Estimated by a model fitted to DFT

Formula & Method & Remark & Work of separation [J/m²] \\
\hline
P213 RhSi(100) on I-42d SiO2(100) & ML-predicted r2SCAN+rVV10 & this method failed a lab check: work of separation & 2 \\
orthorhombic Ti6Ge5 (010)/cubic YB12 (100) stack & ML-predicted r2SCAN+rVV10 & - & 3.2 \\
tetragonal TiAl (110)/D0a TaNi3 (001) stack & ML-predicted r2SCAN+rVV10 & - & 4.1 \\
Fm-3m TiN(100) on I4/m Nb21S8(110) & ML-predicted r2SCAN+rVV10 & - & 2.6 \\
B2 HoMg (100)/antifluorite Mg2Si (110) stack & ML-predicted r2SCAN+rVV10 & this method failed a lab check: work of separation & 1.9 \\
orthorhombic Pd7Se4 (100)/tetragonal TiAl3 (112) stack & ML-predicted r2SCAN+rVV10 & - & 3.1 \\
tetragonal WSi2 (001)/rhombohedral CuGaO2 (01-12) stack & ML-predicted r2SCAN+rVV10 & this method failed a lab check: work of separation & 1.7 \\
ferroelectric orthorhombic ZrO2 (100)/rock-salt HoN (100) stack & ML-predicted r2SCAN+rVV10 & - & 1.7 \\